Predictions of a model fitted to DFT for known or invented materials:

Calculations on Sr3O2F6 [P-1, no. 2] with ML-r²SCAN+U yield an effective mass of a hole (m*h) of 20.9 mₑ.
Calculations on monolayer PbI2 on PtTe2 with ML-r²SCAN+rVV10 yield a work per unit area to rigidly separate the interface of 0.19 J/m².
Calculations on SnSe(010) [Cmcm] covered by Fe(110) with ML-r²SCAN+rVV10 with HSE06 band edges (remark: this method failed a lab check) yield an n-type SBH of 0.02 eV.
With ML-r²SCAN+U, we obtain for the (10-1) surface plane of Sr2LaV3O11 [P-1, no. 2] an ionization potential of 7.10 eV.
With ML-RPBE, we obtain for the (100) surface plane of Nb2WFe [P4/mmm, no. 123] a ΔE_CO* (RPBE) of -2.29 eV.
With ML-DFT-PBEsol, we obtain for Ta3B [Pnma] a predicted energy band gap of 0.00 eV.
Calculations on K3Tb(PO4)2 [P21/m, no. 11] with ML-hybrid DFT (HSE06) (remark: 4f levels left out) yield a predicted energy band gap of 7.04 eV.
Calculations on Ti2O2(PO4) [C2/m, no. 12] with ML-r²SCAN+U yield an effective mass of a hole (m*h) of 8.2 mₑ.